These calculated values have been blurred a little, so none is exact

Hf0.5Zr0.5O2 in hafnia's polar orthorhombic form, with Hf and Zr in alternate (001) planes, O vacancy beside substitutional Al on the Zr sublattice / approximate HSE06 / 0/-1 level relative to the VBM 4.36 eV